According to ML-r²SCAN, dilute-limit Zn incorporation in Pd has an E_sol relative to the pure solute element of -1.49 eV.
According to ML-r2SCAN+rVV10, dilute-limit Rh incorporation in rhombohedral Nb [R-3m] has an E_sol relative to the pure solute element of -1.23 eV.
At the ML-r²SCAN level, dilute-limit Mn incorporation in face-centered tetragonal In shows an E_sol relative to the pure solute element of 0.41 eV.
According to ML-r²SCAN, a dilute Se solute in Ir [Im-3m] has an E_sol relative to the pure solute element of 2.77 eV.
According to ML-r²SCAN, dilute-limit Au incorporation in omega-phase Ti has an E_sol relative to the pure solute element of -0.90 eV.
At the ML-r²SCAN level, dilute-limit Mg incorporation in hexagonal Re [P63/mmc] shows an E_sol relative to the pure solute element of 1.41 eV.
At the ML-r²SCAN level, dilute-limit S incorporation in β-W shows an E_sol relative to the pure solute element of 2.31 eV.
According to ML-r²SCAN, dilute-limit Zn incorporation in Mo has an E_sol relative to the pure solute element of 0.47 eV.
According to ML-r²SCAN, dilute-limit V incorporation in Al has an E_sol relative to the pure solute element of -0.74 eV.
According to ML-r²SCAN, dilute-limit Te incorporation in bcc Ca has an E_sol relative to the pure solute element of -2.39 eV.